Surrogate-model predictions

## Si in Fd-3m, +2 state of vacancy-assisted Ba on Si sites (with V_Si), diamond-cubic
estimated r2SCAN results
migration energy: 2.46 eV

## monoclinic HfO2 in P21/c, complex of a Be atom at an interstitial site and interstitial Co
ML-predicted HSE06 results
energy lowering upon pairing, Be_i(0) + Co_i(0) → Be_i–Co_i(0): 0.45 eV

## β-Ga2O3, Cl_O-Cu_Ga complex
surrogate HSE06 results
remark: shallow levels aren't counted
0/-1 charge-state transition energy above the VBM: 2.38 eV

## BeO in P63mc, P_int, q = +3, wurtzite
ML-predicted r2SCAN results
kinetic barrier to long-range diffusion: 2.25 eV